Estimated by a model fitted to DFT

With ML-predicted r²SCAN+rVV10, we obtain for TiSe (10-10) [P63/mmc]/SnSe (100) [Pnma] (remark: this method failed a lab check: work of separation) a work of separation of 0.3 J/m².

With ML-predicted r²SCAN+rVV10, we obtain for LaTaO4 (001) [P21/c]/Ca3WO6 (010) [P21/c] a work of separation of 1.7 J/m².

Calculations on Ca3Ti2O7 (110) [Cmc21]/GaN (11-20) [P63mc] with ML-predicted r²SCAN+rVV10 yield a work of separation of 1.9 J/m².

With ML-predicted r²SCAN+rVV10, we obtain for Zn (0001) [P63/mmc]/W2C (101) [Pbcn] a work of separation of 3 J/m².

With ML-predicted r²SCAN+rVV10, we obtain for Au (111) [Fm-3m]/WN (0001) [P-6m2] a work of separation of 4.1 J/m².

With ML-predicted r²SCAN+rVV10, we obtain for Sb(0001) on TaN-ended Ta2N(11−21) (ε-Fe2N structure) (remark: this method has passed no lab check, and failed one on pairs that react) a work of separation of 1.8 J/m².

Calculations on InP (100) [F-43m]/Ba3P4 (010) [Fdd2] with ML-predicted r²SCAN+rVV10 yield a work of separation of 1 J/m².

Calculations on ZrTe3 (001) [P21/m]/Rh2P (100) [Fm-3m] with ML-predicted r²SCAN+rVV10 yield a work of separation of 2.3 J/m².

With ML-predicted r²SCAN+rVV10, we obtain for Cu (111) [Fm-3m]/Nb5N6 (0001) [P63/mcm] a work of separation of 2.3 J/m².

With ML-predicted r²SCAN+rVV10, we obtain for CeO2 (110) [Fm-3m]/Sr3V2O8 (01-12) [R-3m] a work of separation of 1.3 J/m².

Calculations on LaZn5 (0001) [P6/mmm]/NiAl (111) [Pm-3m] with ML-predicted r²SCAN+rVV10 yield a work of separation of 3.2 J/m².

Calculations on SrNbO3 (100) [Pnma]/Mo2B (001) [I4/mcm] with ML-predicted r²SCAN+rVV10 yield a work of separation of 2.5 J/m².

With ML-predicted r²SCAN+rVV10, we obtain for Zr5Te4 (100) [I4/m]/NdMg2 (110) [Fd-3m] a work of separation of 1.2 J/m².

Calculations on YScO3 (001) [Pnma]/CaSnO3 (001) [Pnma] with ML-predicted r²SCAN+rVV10 yield a work of separation of 3.5 J/m².

Calculations on ScPt (110) [Pm-3m]/BN (0001) [P63/mmc] with ML-predicted r²SCAN+rVV10 (remark: this method failed a lab check: work of separation) yield a work of separation of 0.4 J/m².

With ML-predicted r²SCAN+rVV10, we obtain for CuS (0001) [P63/mmc]/HfRu (110) [Pm-3m] a work of separation of 3.6 J/m².

Calculations on PtGe2 (110) [Pnnm]/PbSe (100) [Fm-3m] with ML-predicted r²SCAN+rVV10 (remark: this method failed a lab check: work of separation) yield a work of separation of 0.6 J/m².

With ML-predicted r²SCAN+rVV10, we obtain for BeO (10-10) [P63mc]/Na2PtO2 (011) [Immm] a work of separation of 0.7 J/m².

With ML-predicted r²SCAN+rVV10, we obtain for Na (111) [Im-3m]/SiO2 (101) [I-42d] (remark: this method failed a lab check: work of separation) a work of separation of 2.4 J/m².

With ML-predicted r²SCAN+rVV10, we obtain for P4/mbm Hf3Si2(100) on P6/mmm BaAg5(10-10) a work of separation of 2.6 J/m².

Calculations on VH2 (110) [Fm-3m]/Rb2SnCl6 (110) [Fm-3m] with ML-predicted r²SCAN+rVV10 (remark: this method failed a lab check: work of separation) yield a work of separation of 1.1 J/m².

Calculations on P63/mmc Sr(0001) on P63/mmc Tm(0001) with ML-predicted r²SCAN+rVV10 yield a work of separation of 1.5 J/m².

Calculations on R-3m PdCoO2(01-12) on Fm-3m Pt(100) with ML-predicted r²SCAN+rVV10 yield a work of separation of 2.5 J/m².

With ML-predicted r²SCAN+rVV10, we obtain for BaAu2O4 (112) [I41/a]/RuSi (110) [P213] a work of separation of 4 J/m².

Calculations on In (110) [I4/mmm]/PdCoO2 (01-15) [R-3m] with ML-predicted r²SCAN+rVV10 yield a work of separation of 2.6 J/m².

With ML-predicted r²SCAN+rVV10, we obtain for R-3m NaLuS2(0001) on Pn-3m Ag2O(110) a work of separation of 1.5 J/m².

Calculations on HfGeO4 (001) [I41/a]/Ga2O3 (10-11) [R-3c] with ML-predicted r²SCAN+rVV10 yield a work of separation of 1.9 J/m².

With ML-predicted r²SCAN+rVV10, we obtain for CrB (111) [Cmcm]/NiSi (001) [Pnma] a work of separation of 3.7 J/m².

With ML-predicted r²SCAN+rVV10, we obtain for Pt3Ge (101) [I4/mcm]/ZnO (0001)B [P63mc] (remark: this method failed a lab check: work of separation) a work of separation of 1.8 J/m².

Calculations on W (110) [Im-3m]/PtSn2 (110) [Fm-3m] with ML-predicted r²SCAN+rVV10 yield a work of separation of 3.4 J/m².

Calculations on Ta(110) on MoO3(100) (molybdite structure) with ML-predicted r²SCAN+rVV10 (remark: this method failed a lab check: a work of adhesion's change between two substrates) yield a work of separation of 3.4 J/m².

Calculations on NbTe2 (10-1) [C2/m]/MnPt (101) [P4/mmm] with ML-predicted r²SCAN+rVV10 yield a work of separation of 1.2 J/m².